Machine-learning estimates for known or invented materials (not first-principles results):

[ML-r2SCAN meta-GGA] Sc3Ru2Ge (P4/mmm): ωp,max = 5.34 eV
[ML-r2SCAN+rVV10] Zr3NbTe8 (R-3m): ωp,max = 3.09 eV
[ML-r2SCAN meta-GGA] Sc8Mn2Ag (Imm2): ωp,max = 1.74 eV
[ML-r2SCAN meta-GGA] AlNiIr4Zn2 (P4/mmm): ωp,max = 5.54 eV
[ML-r2SCAN meta-GGA] SrIr5Pd6 (Immm): ωp,max = 4.02 eV
[ML-r2SCAN meta-GGA] CoNiTe2Sb2 (Ibam): ωp,max = 3.49 eV
[ML-r2SCAN+rVV10] ScPuTe4 (P2/m): ωp,max = 2.76 eV
[ML-r2SCAN meta-GGA] Sc3MgC4 (Immm): ωp,max = 3.62 eV
[ML-r2SCAN meta-GGA] CoB3 (P6_3/mmc): ωp,max = 5.08 eV
[ML-r2SCAN meta-GGA] La3Rh2PtTb3 (P-62m): ωp,max = 3.04 eV
[ML-r2SCAN meta-GGA] ScCuGa4 (Pmma): ωp,max = 5.01 eV
[ML-r2SCAN meta-GGA] Ti2TaB4 (Immm): ωp,max = 5.16 eV